bilayer of In2Ge5 | ML-r²SCAN+rVV10 (remark: this method failed a lab check) | separation energy per unit area 0.362 J/m2
bilayer of Nb2AgTe4 | ML-r²SCAN+rVV10 (remark: this method failed a lab check) | separation energy per unit area 0.449 J/m2
bilayer of Bi4Te3Se3 | ML-r²SCAN+rVV10 (remark: this method failed a lab check) | separation energy per unit area 0.292 J/m2
bilayer of CrPS4 | ML-r²SCAN+rVV10 (remark: this method failed a lab check) | separation energy per unit area 0.254 J/m2
bilayer of Sr2CoO2Cl2 | ML-r²SCAN+rVV10 (remark: this method failed a lab check) | separation energy per unit area 0.367 J/m2
bilayer of ScSiP2Se6 | ML-r²SCAN+rVV10 (remark: this method failed a lab check) | separation energy per unit area 0.249 J/m2
bilayer of CrTeCl | ML-r²SCAN+rVV10 (remark: this method failed a lab check) | separation energy per unit area 0.253 J/m2
bilayer of Nb2Te | ML-r²SCAN+rVV10 (remark: this method failed a lab check) | separation energy per unit area 0.520 J/m2
bilayer Hg2Cr2S5 | ML-r²SCAN+rVV10 (remark: this method failed a lab check) | separation energy per unit area 0.421 J/m2
bilayer MgFe2S4 | ML-r²SCAN+rVV10 (remark: this method failed a lab check) | separation energy per unit area 0.336 J/m2
bilayer of Nb2I5 | ML-r²SCAN+rVV10 (remark: this method failed a lab check) | separation energy per unit area 0.244 J/m2
bilayer ThTe2I2 | ML-r²SCAN+rVV10 (remark: this method failed a lab check) | separation energy per unit area 0.214 J/m2
bilayer BiBr3 | ML-r²SCAN+rVV10 (remark: this method failed a lab check) | separation energy per unit area 0.179 J/m2
bilayer of WCu2Se4 | ML-r²SCAN+rVV10 (remark: this method failed a lab check) | separation energy per unit area 0.311 J/m2
bilayer Ta2BiS6 | ML-r²SCAN+rVV10 (remark: this method failed a lab check) | separation energy per unit area 0.318 J/m2
bilayer of SrBi2O4 | ML-r²SCAN+rVV10 (remark: this method failed a lab check) | separation energy per unit area 0.353 J/m2